Calculated results with some random noise added

zircon-type HfSiO4, H_i defect with the O monovacancy as its nearest neighbour
functional: approximate HSE06
binding energy (positive if they attract) (v_O(0) + H_i(-1) → v_O–H_i(-1)): 0.01 eV

low quartz (SiO2), complex of one Ge atom in place of a host Si atom and F on the O sublattice at nearest-neighbour separation
functional: approximate HSE06
binding energy evaluated at mid-gap: 0.42 eV